Estimates, from a fitted model

Table. ML-estimated Vickers hardness [GPa].
CuMgNdS3: 3.1
CaPd6 (Pm-3m): 1.9
Fe2MoSi4: 11
Ni0.02Hg0.98Se: 0.38
Hf0.47Zr0.53B2: 19
Ru0.9Rh0.1Se1.96: 10
Cl3I4InPb: 0.73
Ti0.79Nb0.21C: 32
Pt0.4Rh0.6 (Fm-3m): 1.0
Fe0.959Si1.98Al0.02: 12
Ca2CeNbO6: 8.0
CoCuFeNi: 1.9
Co0.95Ni0.05P: 9
GdN2: 10
HoSi6Sn2: 4.8
Zr0.7Nb0.3C: 28
Al2Co3Si3: 11
AlO10SbZr3: 13
NbSeO2F5: 2.2
ZrS0.5Te1.5: 1.5
Mo3Pd: 6.4
Cs0.9Ca0.1YZnSe3: 2.0
AlSn: 2.1
AlCo4Ru3 (P63/mmc): 4.5